Sr2SnS4 (010) (Ama2) contacted by PtAl (110) (P2_13) by ML-r2SCAN+rVV10 with HSE06 band edges (remark: this method failed a lab check) → electron barrier 1.27 eV
Co3Nb on amorphous HfO2 by ML-DFT-r2SCAN (remark: a learned potential made the glass; this method failed a lab check) → effective work function 4.08 eV
Ni with Si in solid solution (400 K) by ML-DFT-r2SCAN → free energy of segregation to grain boundaries -0.43 eV
TiZn3 on β-Ga2O3(-201) by ML-r2SCAN with HSE06 band edges (remark: this method failed a lab check) → electron barrier -0.16 eV
PbNb2O6 in P4_2/mmc by ML-DFT-r2SCAN → energy of formation -2.58 eV per atom
Si34H18O2 in C2 by ML-r2SCAN+rVV10 → mean electron mass 0.78 electron masses
Co2(OH)3Cl in C2/m by ML-r2SCAN+U → bulk modulus 56 GPa
crystalline Ti3TcN4 on amorphous ZrO2, with 4.5 interfacial O atoms per nm² by ML-DFT-r2SCAN (remark: a learned potential made the glass) → unrelaxed work of separation 4.65 J/m²
Al2RbO4 in I4_1/a, neutral O vacancy defect, O-rich limit by ML-DFT-r2SCAN → defect formation energy 1.04 eV
Al2O3-HfO2-TiO2 glass (33.3 mol% Al2O3 and 16 mol% TiO2, balance HfO2) by ML-DFT-r2SCAN (remark: a learned potential made the glass) → static dielectric constant 14.6
CoIn2WO6 in R3, at a temperature of 300 K by ML-r2SCAN+U → isotopically pure lattice thermal conductivity 6.0 W/(m K)
CuS/4H-SiC (000-1) interface by ML-DFT-r2SCAN → interface energy 1.18 J/m²